Surrogate-model predictions for real and hypothetical materials:

[ML-r2SCAN meta-GGA] Sr3GaO (space group Pm-3m): longitudinal speed of sound = 4.4 km s⁻¹
[ML-r2SCAN meta-GGA] KLiCa2O3 (space group P42/mnm): electron effective mass in the ab plane = 0.5 mₑ
[ML-r2SCAN + SOC] Sr3Bi2TePdO11 (space group No. 163): CB spin splitting = 0 meV
[ML-r2SCAN+rVV10 shifted to the HSE06 gap] RbHgRhCl6 (space group No. 149): reciprocal dispersive power = 19
[ML-r2SCAN+U] Ca6ScCr(BO3)6 (space group No. 148): effective hole mass parallel to the ab plane = 15 mₑ
[ML-r2SCAN meta-GGA] RhAg4Au3 (space group C2/m): mean sound velocity vm = 1.7 km s⁻¹
[ML-r2SCAN meta-GGA] Ti7NbO16 (space group No. 71): energy of zero-point lattice vibrations = 70 meV/atom
[ML-r2SCAN meta-GGA] CsFe2S3 (space group No. 63): vibrational Helmholtz free energy at 600 K = -152 meV/atom
[ML-r2SCAN+U] Bi2NiOsO8 (space group No. 2): vibrational Helmholtz free energy at 298 K = 26 meV/atom
[ML-r2SCAN+rVV10] Mg2Cu3AgBi4 (space group No. 115): interband ε2 at 2 eV = 23
[ML-r2SCAN+rVV10] Ba4In5Cu3Se4S9 (space group No. 70): mh* (DOS) = 3.5 mₑ
[ML-r2SCAN + SOC] C10H12ClNO4 (space group No. 2): spin-splitting parameter α of the conduction band = 0.000 eV Å